Formula  Symmetry  Theory  Predicted E_g^dir [eV]
ScCuSrTe3  P21/m, monoclinic  ML-hybrid DFT (HSE06)  0.89
Mg3La4Rb6Ge4Te16  I-4, tetragonal  ML-hybrid DFT (HSE06)  1.94
BaTaSbO6  P-31c  ML-DFT (r2SCAN)  3.65
BaRa2O3  P-3m1, trigonal  ML-hybrid DFT (HSE06)  3.37
Sn30H22N2  P-1  ML-hybrid DFT (HSE06)  1.10
NaAg3MgC6N6  P312, trigonal  ML-hybrid DFT (HSE06)  3.81
Y5Te3Se2Cl3F2  P-1  ML-hybrid DFT (HSE06)  2.02
Sn5O12  R-3c, rhombohedral  ML-r2SCAN+U  1.34
Be3ZnTe4  P-43m, cubic  ML-hybrid DFT (HSE06)  2.66
RaCa2As2  Cmc21, orthorhombic  ML-hybrid DFT (HSE06)  1.84
TiBr2Cl6  C2/c  ML-r2SCAN+rVV10  1.93
CaNaPSe4  Cc, monoclinic  ML-r2SCAN+rVV10  1.81
CsLiZn2Br6  P1  ML-hybrid DFT (HSE06)  4.84
LiNa2As  Cmcm, orthorhombic  ML-r2SCAN+rVV10  1.20
Ag3MgF7  Cm  ML-hybrid DFT (HSE06)  1.71
BeZrLi7F13  P21/c, monoclinic  ML-DFT (r2SCAN)  7.23